A fitted model's guesses for materials that may not exist (not calculations)

formula & symmetry & method & estimated E$_g$ [eV] \\
\hline
NaPd$_5$ & P6/mmm, hexagonal & ML-r²SCAN & 0.00 \\
RbInCrCl$_6$ & C2, monoclinic & ML-r2SCAN+U+rVV10 & 1.48 \\
BTiMo7 & Cmcm & ML-r²SCAN & 0.00 \\
Mn$_3$VGa$_3$Fe$_2$O$_{18}$ & P4$_2$nm, tetragonal & ML-r²SCAN & 0.06 \\